Surrogate-model predictions

With ML-predicted HSE06, we obtain for K at a Ga site beside an I atom occupying an As site in zinc-blende GaAs [F-43m] a binding energy for I_As(+2) + K_Ga(-2) → I_As–K_Ga(0) of 1.54 eV. Calculations on P on C's site next to Pd on Si's site in 4H-SiC with ML-HSE06 yield a neutral-state association energy of 2.98 eV. With ML-predicted HSE06, we obtain for O at a site normally held by C and the Fe interstitial side by side in diamond an energy released by the reaction O_C(0) + Fe_i(0) → O_C–Fe_i(0) of 4.48 eV. Calculations on the In-on-La substitution adjacent to the Re-on-La substitution in A-type La2O3 with estimated HSE06 yield a charge-conserving binding energy for In_La(0) + Re_La(0) → In_La–Re_La(0) of 0.26 eV. With estimated HSE06, we obtain for arsenic at a nitrogen site paired with a vacant nitrogen site in orthorhombic Si2N2O a binding energy for all-neutral constituents of 0.96 eV. Calculations on silicon substituting for indium next to tellurium at an oxygen site in bixbyite In2O3 [Ia-3] with surrogate HSE06 yield a binding energy at E_F = the host's own trapped hole's level of 0 eV. Calculations on the Te-on-N substitution and Y occupying one Ga site on neighbouring sites in wurtzite GaN with ML-estimated HSE06 yield a binding energy associated with Te_N(+1) + Y_Ga(0) → Te_N–Y_Ga(+1) of -0.02 eV. Calculations on a nearest-neighbor pair of Te in place of one Ge atom and an In_Ge substitution in diamond-cubic Ge with ML-HSE06 yield a binding energy when E_F lies at mid-gap of 0.89 eV.